Machine-learning estimates, not calculations

* monoclinic ZrO2 [P21/c], N on O's site next to interstitial Cr: ML-estimated DFT-HSE06 (remark: shallow levels aren't counted) (7+/5+) defect level above the top of the valence band 1 eV
* zincblende InP, defect pair of boron on the indium site and sodium on the indium site: surrogate DFT-HSE06 (remark: shallow levels aren't counted) (-/2-) defect level above the top of the valence band 0.52 eV
* ZB GaAs, defect pair of silver on the gallium site and scandium on the gallium site: surrogate DFT-HSE06 (remark: shallow levels aren't counted) (-/2-) defect level above the top of the valence band 0.58 eV
* 4H-SiC [P6<sub>3</sub>mc], defect pair of selenium on the silicon site and vanadium on the silicon site: estimated DFT-HSE06 (remark: shallow levels aren't counted) (+/0) defect level above the top of the valence band 2.22 eV
* MgO [Fm-3m], defect pair of zinc on the magnesium site and an interstitial copper atom: estimated DFT-HSE06 (remark: shallow levels aren't counted) (3+/2+) defect level above the top of the valence band 0.28 eV
* α-quartz SiO<sub>2</sub>, defect pair of aluminum on the silicon site and nitrogen on the oxygen site: ML-predicted DFT-HSE06 (remark: shallow levels aren't counted) (+/0) defect level above the top of the valence band 1.7 eV
* wurtzite BeO [P6<sub>3</sub>mc], defect pair of yttrium on the beryllium site and an oxygen interstitial: ML-predicted DFT-HSE06 (remark: shallow levels aren't counted) (2+/+) defect level above the top of the valence band 0.29 eV
* monoclinic HfO2 [P21/c], Ti on Hf's site next to interstitial H: surrogate DFT-HSE06 (remark: shallow levels aren't counted) (2-/3-) defect level above the top of the valence band 5.58 eV
* B4 ZnO, defect pair of carbon on the zinc site and yttrium on the zinc site: ML-estimated DFT-HSE06 (remark: shallow levels aren't counted) (+/0) defect level above the top of the valence band 2.46 eV
* monoclinic Ga<sub>2</sub>O<sub>3</sub>, defect pair of carbon on the gallium site and iron on the gallium site: ML-estimated DFT-HSE06 (remark: shallow levels aren't counted) (2+/+) defect level above the top of the valence band 0.7 eV
* HfSiO<sub>4</sub> [I4<sub>1</sub>/amd], defect pair of iron on the silicon site and titanium on the hafnium site: surrogate DFT-HSE06 (remark: shallow levels aren't counted) (3-/4-) defect level above the top of the valence band 7.15 eV
* InGaZnO<sub>4</sub> [P2/m], defect pair of magnesium on the gallium site and tin on the gallium site, compositionally ordered alloy: ML-estimated DFT-HSE06 (remark: shallow levels aren't counted) (+/0) defect level above the top of the valence band 0.07 eV
* α-Al<sub>2</sub>O<sub>3</sub>, defect pair of selenium on the oxygen site and tellurium on the oxygen site: surrogate DFT-HSE06 (remark: shallow levels aren't counted) (2+/+) defect level above the top of the valence band 2.27 eV
* tetragonal SrTiO3 [I4/mcm], interstitial Cu next to interstitial O: ML-estimated DFT-HSE06 (remark: shallow levels aren't counted) (2+/+) defect level above the top of the valence band 1.57 eV
* cubic BAs [F-43m], defect pair of aluminum on the boron site and titanium on the boron site: estimated DFT-HSE06 (remark: shallow levels aren't counted) (+/0) defect level above the top of the valence band 1.06 eV
* ZnTe [F-43m], Sr on Zn's site next to a vacancy of Zn: ML-DFT-HSE06 (remark: shallow levels aren't counted) (0/-) defect level above the top of the valence band 0.43 eV
* bixbyite Y<sub>2</sub>O<sub>3</sub>, defect pair of manganese on the yttrium site and an interstitial lithium atom: estimated DFT-HSE06 (remark: shallow levels aren't counted) (2+/+) defect level above the top of the valence band 1.42 eV
* diamond (C), defect pair of fluorine at a substitutional site and sulfur at a substitutional site: ML-estimated DFT-HSE06 (remark: shallow levels aren't counted) (-/2-) defect level above the top of the valence band 4.93 eV
* ordered Hf<sub>0.5</sub>Zr<sub>0.5</sub>O<sub>2</sub> [Pc], defect pair of lanthanum on the hafnium site and scandium on the hafnium site, compositionally ordered alloy: ML-predicted DFT-HSE06 (remark: shallow levels aren't counted) (0/2-) defect level above the top of the valence band 1.28 eV
* wurtzite AlN [P63mc], Ga on N's site next to O on N's site: surrogate DFT-HSE06 (remark: shallow levels aren't counted) (0/-) defect level above the top of the valence band 3.93 eV
* hexagonal La2O3 [P-3m1], As on O's site next to Si on La's site: ML-predicted DFT-HSE06 (remark: shallow levels aren't counted) (8+/6+) defect level above the top of the valence band 0.83 eV
* zincblende BN, defect pair of sodium on the boron site and zinc on the boron site: ML-DFT-HSE06 (remark: shallow levels aren't counted) (-/2-) defect level above the top of the valence band 2.31 eV
* CuAu-I ordered In<sub>0.5</sub>Ga<sub>0.5</sub>As, defect pair of carbon on the arsenic site and strontium on the indium site, compositionally ordered alloy: estimated DFT-HSE06 (remark: shallow levels aren't counted) (-/2-) defect level above the top of the valence band 0.22 eV
* ZrSiO<sub>4</sub> [I4<sub>1</sub>/amd], defect pair of fluorine on the oxygen site and zinc on the silicon site: estimated DFT-HSE06 (remark: shallow levels aren't counted) (+/0) defect level above the top of the valence band 0.87 eV
* zincblende Si<sub>0.5</sub>Ge<sub>0.5</sub> [F-43m], defect pair of a germanium interstitial and an interstitial hydrogen atom, compositionally ordered alloy: estimated DFT-HSE06 (remark: shallow levels aren't counted) (0/-) defect level above the top of the valence band 0.92 eV
* rutile TiO2 [P42/mnm], Nb on Ti's site next to W on Ti's site: ML-predicted DFT-HSE06 (remark: shallow levels aren't counted) (2+/+) defect level above the top of the valence band 3 eV
* sinoite (Si<sub>2</sub>N<sub>2</sub>O), defect pair of iodine on the oxygen site and a vacant silicon site: ML-DFT-HSE06 (remark: shallow levels aren't counted) (2-/3-) defect level above the top of the valence band 4.61 eV
* wurtzite GaN, defect pair of nickel on the gallium site and tin on the gallium site: surrogate DFT-HSE06 (remark: shallow levels aren't counted) (+/0) defect level above the top of the valence band 0.51 eV
* rutile SnO<sub>2</sub> [P4<sub>2</sub>/mnm], defect pair of carbon on the oxygen site and sodium on the tin site: ML-estimated DFT-HSE06 (remark: shallow levels aren't counted) (3+/2+) defect level above the top of the valence band 1.81 eV
* diamond cubic Si, defect pair of chlorine at a substitutional site and an interstitial sodium atom: ML-predicted DFT-HSE06 (remark: shallow levels aren't counted) (2+/+) defect level above the top of the valence band 0.5 eV
* bixbyite In2O3 [Ia-3], Cl on O's site next to Ni on In's site: ML-DFT-HSE06 (remark: shallow levels aren't counted) (2+/+) defect level above the top of the valence band 0.33 eV
* cubic CaF<sub>2</sub>, defect pair of bromine on the fluorine site and magnesium on the calcium site: ML-estimated DFT-HSE06 (remark: shallow levels aren't counted) (0/-) defect level above the top of the valence band 9.2 eV